Machine-learning estimates, not calculations

Q: What does surrogate HSE give for the complex formed by a Mg-for-Al substitution and a Mo-for-Al substitution in wurtzite aluminum nitride?
A: The binding energy of the complex (Mg_{Al}′ + Mo_{Al}^× -> (Mg_{Al}-Mo_{Al})′, isolated defects minus complex) is 0.11 eV.

Task: estimate the ML-HSE result for the complex formed by a C-for-Al substitution and a S-for-O substitution in α-alumina.
Answer: binding energy of the complex (C_{Al}^• + S_{O}^× -> (C_{Al}-S_{O})^•, isolated defects minus complex) 2.11 eV

Q: What does surrogate HSE give for the complex formed by a Mg-for-Sn substitution and a Li interstitial defect in alpha-tin monoxide [P4/nmm]?
A: The binding energy of the complex (E_F = E_v + E_g/2, isolated defects minus complex) is 0.41 eV.

Q: What does ML-estimated HSE give for C on S's site next to Te on S's site in 2H-MoS2 [P63/mmc]?
A: The binding energy of the complex (p-type limit, E_F = E_v, isolated defects minus complex) is 0.37 eV.

Task: estimate the surrogate HSE result for N on O's site next to interstitial vanadium (V, which isn't a vacancy) in HfO2 [Pca21].
Answer: binding energy of the complex (neutral pair from neutral constituents, isolated defects minus complex) 3 eV

Q: What does surrogate HSE give for the complex formed by an Al-for-Zn substitution and a Zn-site vacancy in zincblende zinc selenide [F-43m]?
A: The binding energy of the complex (Al_{Zn}^• + V_{Zn}′′ -> (Al_{Zn}-V_{Zn})′, isolated defects minus complex) is 0.86 eV.

Task: estimate the surrogate HSE result for the complex formed by a Lu-for-Zr substitution and a Ta-for-Hf substitution in monoclinic ordered Hf0.5Zr0.5O2 [Pc] (an ordered alloy).
Answer: binding energy of the complex (Lu_{Zr}′ + Ta_{Hf}′′′ -> (Lu_{Zr}-Ta_{Hf})′′′′, isolated defects minus complex) -0.24 eV

Task: estimate the ML-estimated HSE result for the complex formed by a Si-for-O substitution and a Ta-for-Zr substitution in monoclinic zirconia.
Answer: binding energy of the complex (neutral pair from neutral constituents, isolated defects minus complex) 2.13 eV